Machine-learning estimates, not calculations

Crystal, Space group, Case, Functional, Result
monoclinic ZrO2, P21/c, first-neighbour pair formed by the Li interstitial and an interstitial Zr atom, ML-estimated HSE06, "complex binding energy, Li_i(+1) + Zr_i(-1) → Li_i–Zr_i(0) 0.61 eV"
InGaZnO4, P2/m, "nearest-neighbor pair of an Y atom occupying an In site and Sr replacing a Zn atom, an ordered alloy", ML-HSE06, binding energy (positive if they attract) (Sr_Zn(0) + Y_In(0) → Sr_Zn–Y_In(0)) 0.03 eV
"Hf0.5Zr0.5O2 in hafnia's polar orthorhombic form, with Hf and Zr in alternate (001) planes", -, nearest-neighbour configuration of substitutional Cd on the Hf site and H at an interstitial site, surrogate HSE06, binding energy associated with Cd_Hf(0) + H_i(+1) → Cd_Hf–H_i(+1) 0.45 eV
h-BN, P63/mmc, As on B's site next to Si on B's site, ML-HSE06, reaction energy gain for As_B(+1) + Si_B(+1) → As_B–Si_B(+2) -0.68 eV
rhombohedral LaAlO3, -, Be substituting for La directly beside I substituting for O, ML-predicted HSE06, reaction energy gain for Be_La(-3) + I_O(+1) → Be_La–I_O(-2) 1.95 eV
zinc-blende GaAs, -, Si on Ga's site next to interstitial Na, ML-predicted HSE06, stabilization energy of the pair in Si_Ga(+1) + Na_i(+1) + 2 e⁻ → Si_Ga–Na_i(0) -0.09 eV
β-Ga2O3, -, molybdenum substituting for gallium beside a Mn_Ga substitution, ML-HSE06, fixed-charge binding energy (q = +3) -0.27 eV
beta-Si3N4, P63/m, substitutional P on the Si sublattice paired with interstitial Cr, estimated HSE06, fixed-charge binding energy (q = +1) 0.9 eV
wurtzite AlN, -, "extra, interstitial N atom beside As at a N site", surrogate HSE06, binding energy for As_N(+2) + N_i(+2) → As_N–N_i(+4) 1.21 eV
corundum (Al2O3), -, one Mg atom in place of a host Al atom as a nearest neighbour of the Co_i defect, ML-predicted HSE06, energy gain upon Mg_Al(-1) + Co_i(-1) → Mg_Al–Co_i(-2) -0.1 eV
A-La2O3, -, vacancy of O next to interstitial Cu, ML-estimated HSE06, association energy for v_O(+2) + Cu_i(+1) → v_O–Cu_i(+3) 0.13 eV
zinc-blende SiGe, F-43m, "substitutional In on the Si sublattice next to an extra, interstitial Li atom, an ordered alloy", estimated HSE06, binding energy for In_Si(-1) + Li_i(+1) → In_Si–Li_i(0) 0.46 eV
wurtzite ZnO, -, Ga on Zn's site next to interstitial Cu, estimated HSE06, binding energy associated with Ga_Zn(+1) + Cu_i(+1) → Ga_Zn–Cu_i(+2) -0.53 eV
rutile TiO2, P42/mnm, Ni_Ti-Ni_Ti complex, surrogate HSE06, charge-conserving binding energy for Ni_Ti(0) + Ni_Ti(0) + h⁺ → Ni_Ti–Ni_Ti(+1) 0.43 eV
Si2N2O, Cmc21, complex of substitutional cadmium on the silicon sublattice and phosphorus on the nitrogen site, estimated HSE06, binding energy (positive if they attract) (Cd_Si(0) + P_N(+1) → Cd_Si–P_N(+1)) 3.08 eV
zinc-blende GaSb, F-43m, substitutional Sn on the Ga site with a single Be atom replacing Ga as its nearest neighbour, surrogate HSE06, binding energy (positive if they attract) (Be_Ga(-1) + Sn_Ga(+1) → Be_Ga–Sn_Ga(0)) 0.25 eV
quartz (SiO2), P3221, Li atom at an interstitial site beside Si replacing an O atom, ML-predicted HSE06, binding energy (positive if they attract) (Si_O(+1) + Li_i(+1) → Si_O–Li_i(+2)) -0.27 eV
zinc-blende ZnTe, -, P_Te-Sn_Zn complex, estimated HSE06, pair binding energy for a Fermi level at mid-gap 0.67 eV
HfSiO4, I41/amd, Ta at a site normally held by Hf immediately neighbouring N substituting for O, ML-estimated HSE06, binding energy (positive if they attract) (N_O(-1) + Ta_Hf(-3) → N_O–Ta_Hf(-4)) -0.83 eV
4H-SiC, -, substitutional O on the Si site paired with one Sc atom in place of a host C atom at nearest-neighbour distance, estimated HSE06, pair binding energy (O_Si(+1) + Sc_C(+1) → O_Si–Sc_C(+2)) 2.97 eV
zinc-blende ZnS, F-43m, first-neighbour pair formed by an interstitial N atom and the V_Zn defect, ML-predicted HSE06, "binding energy, neutral complex from neutral partners 2.41 eV"
C, Fd-3m, C_i-N_i pair, ML-predicted HSE06, neutral binding energy 4.86 eV
zinc-blende InP, -, B_In-Ba_In complex, ML-estimated HSE06, pair binding energy at total charge 0 0.64 eV
rutile SnO2, -, nearest-neighbour pair of Cu at an interstitial site and Ta substituting for Sn, surrogate HSE06, reaction energy gain for Ta_Sn(+1) + Cu_i(+2) → Ta_Sn–Cu_i(+3) -0.63 eV
bixbyite In2O3, Ia-3, single Al atom replacing In immediately neighbouring an extra H atom between lattice sites, ML-predicted HSE06, neutral complex dissociation energy 0.23 eV
tetragonal GeO2, -, Cl_O-H_i complex, estimated HSE06, binding energy (positive if they attract) (between neutral defects) -0.11 eV
monoclinic HfO2, -, Ca_Hf substitution paired with Si at an O site, estimated HSE06, binding energy (positive if they attract) (Ca_Hf(-2) + Si_O(+2) → Ca_Hf–Si_O(0)) 1.83 eV
bixbyite Y2O3, -, phosphorus in place of one oxygen atom next to substitutional strontium on the yttrium sublattice, surrogate HSE06, binding energy (positive if they attract) (between neutral defects) 2.63 eV
silicon, -, P on Si's site next to W on Si's site, ML-estimated HSE06, binding energy for P_Si(+1) + W_Si(+1) → P_Si–W_Si(+2) -0.22 eV
zinc-blende GaP, -, nearest-neighbour pair of the Ga vacancy and I at a site normally held by P, ML-HSE06, binding energy at E_F = mid-gap 3.15 eV
fluorite CaF2, -, substitutional Mg on the Ca site with the Ga-on-Ca substitution as its nearest neighbour, ML-HSE06, charge-neutral pair binding energy 0.2 eV
periclase (MgO), -, interstitial chlorine beside hafnium in place of one magnesium atom, ML-estimated HSE06, binding energy evaluated at the valence band's top -0.81 eV